# ML estimates for materials that may not exist (not first-principles results)

Ba3Sr4Sc2Cu4Ge4O20 (P-42m) by ML-r²SCAN → predicted energy gap 1.7 eV